These calculated values have been blurred a little, so none is exact

{"formula": "wurtzite GaN", "case": "complex of an Al dopant on a Ga site and a Li dopant on a Ga site", "xc": "approximate HSE06", "binding energy of the complex (Al_Ga⁰ + Li_Ga⁻² → (Al_Ga–Li_Ga)⁻², isolated defects minus complex) [eV]": -0.04}